Estimates for ideal, clean interfaces

At the ML-estimated r²SCAN+rVV10 level, I-4 ZnIn2Te4(100) on Pn-3m Cu2O(110) shows a work of separation of 0.75 J/m².
According to ML-estimated r²SCAN+rVV10, Fm-3m LaMg3(100) on Fd-3m Bi2Ir2O7(100) has a work of separation of 3.76 J/m².
At the ML-estimated r²SCAN+rVV10 level, Pm-3m TiRu(100) on Pmmn TaNi3(010) shows a work of separation of 6.11 J/m².
According to ML-estimated r²SCAN+rVV10, trigonal zirconium diselenide (0001) covered by hexagonal tantalum disulfide (0001) (remark: this method failed a lab check: work of separation) has a work of separation of 0.29 J/m².
At the ML-estimated r²SCAN+rVV10 level, tetragonal lanthanum oxychloride (001) covered by cubic gallium arsenide (110) shows a work of separation of 0.2 J/m².
At the ML-estimated r²SCAN+rVV10 level, I41md TaP(101) on P42/mnm MnF2(101) (remark: this method failed a lab check: work of separation) shows a work of separation of 1.22 J/m².
At the ML-estimated r²SCAN+rVV10 level, tetragonal copper zinc germanium selenide (103) covered by α-MoGe2(101) (remark: this method failed a lab check: work of separation) shows a work of separation of 1.32 J/m².
According to ML-estimated r²SCAN+rVV10, Pm-3m TaIr3(100) on Fm-3m TaC(100) has a work of separation of 3.85 J/m².
According to ML-estimated r²SCAN+rVV10, tetragonal bismuth oxyselenide (101) covered by rhombohedral nickel chloride (0001) has a work of separation of 0.29 J/m².
At the ML-estimated r²SCAN+rVV10 level, chalcopyrite zinc tin antimonide (100) covered by orthorhombic Ta5B6(010) (remark: this method failed a lab check: work of separation) shows a work of separation of 1.87 J/m².
At the ML-estimated r²SCAN+rVV10 level, Fm-3m LaSb(100) on Cmcm Nb2B3(010) shows a work of separation of 2.74 J/m².
According to ML-estimated r²SCAN+rVV10, zinc-blende aluminum antimonide (111)B covered by cubic AuZn(111) (remark: this method failed a lab check: work of separation) has a work of separation of 1.82 J/m².
According to ML-estimated r²SCAN+rVV10, trigonal dititanium oxide (0001) covered by tetragonal TaMoN(001) has a work of separation of 3.34 J/m².
According to ML-estimated r²SCAN+rVV10, Pd(111) on TiC(001) (rock salt structure) (remark: this method has passed no lab check, and failed one on pairs that react) has a work of separation of 3.02 J/m².
According to ML-estimated r²SCAN+rVV10, cubic ScAuSn(100) covered by rock-salt magnesium oxide (100) has a work of separation of 0.57 J/m².
At the ML-estimated r²SCAN+rVV10 level, a lanthanum(001) coating on silica(001) (α-cristobalite structure) (remark: this method failed a lab check: a work of adhesion's change between two substrates) shows a work of separation of 2.93 J/m².
According to ML-estimated r²SCAN+rVV10, Pmmn Cu3Sn(100) on P63/mmc AuSn(10-10) has a work of separation of 1.36 J/m².
According to ML-estimated r²SCAN+rVV10, trigonal samarium oxysulfide (01-11) covered by orthorhombic Ag3Sn(001) (remark: this method failed a lab check: work of separation) has a work of separation of 0.66 J/m².
At the ML-estimated r²SCAN+rVV10 level, hexagonal strontium(0001) covered by α-V3S(110) shows a work of separation of 1.64 J/m².
At the ML-estimated r²SCAN+rVV10 level, fcc palladium(100) covered by A15 Nb3Au(100) shows a work of separation of 4.86 J/m².
At the ML-estimated r²SCAN+rVV10 level, orthorhombic dimolybdenum carbide (010) covered by α-Pa(110) shows a work of separation of 4.86 J/m².
According to ML-estimated r²SCAN+rVV10, tetragonal yttrium phosphate (110) covered by tetragonal tellurium dioxide (101) has a work of separation of 0.56 J/m².
At the ML-estimated r²SCAN+rVV10 level, cubic sodium bromide (110) covered by fcc copper(111) (remark: this method failed a lab check: work of separation) shows a work of separation of 0.47 J/m².
At the ML-estimated r²SCAN+rVV10 level, Pm-3m BaMoO3(100) on C2/m Pt3Si(110) shows a work of separation of 1.91 J/m².
According to ML-estimated r²SCAN+rVV10, tetragonal copper gallium sulfide (103) covered by tetragonal cobalt distannide (100) (remark: this method failed a lab check: work of separation) has a work of separation of 1.12 J/m².
At the ML-estimated r²SCAN+rVV10 level, cubic dititanium carbide (111) covered by CrB-type nickel monoboride (110) shows a work of separation of 5.08 J/m².
According to ML-estimated r²SCAN+rVV10, Pm-3m SrMg(110) on P63/mmc V2GaC(10-10) has a work of separation of 1.57 J/m².
At the ML-estimated r²SCAN+rVV10 level, rhombohedral NaInS2(10-11) covered by cubic zirconium carbide (100) (remark: this method failed a lab check: work of separation) shows a work of separation of 0.53 J/m².
According to ML-estimated r²SCAN+rVV10, cubic lithium telluride (110) covered by rutile ruthenium dioxide (110) (remark: this method failed a lab check: work of separation) has a work of separation of 1.51 J/m².
At the ML-estimated r²SCAN+rVV10 level, orthorhombic platinum digermanide (110) covered by hexagonal Zr5Al3C(10-10) shows a work of separation of 2.85 J/m².
At the ML-estimated r²SCAN+rVV10 level, perovskite NdRhO3(001) covered by cubic rubidium selenide (110) shows a work of separation of 1.12 J/m².
According to ML-estimated r²SCAN+rVV10, Cmcm ZrGe2(010) on R-3m Bi2Te3(0001) (remark: this method failed a lab check: work of separation) has a work of separation of 1.14 J/m².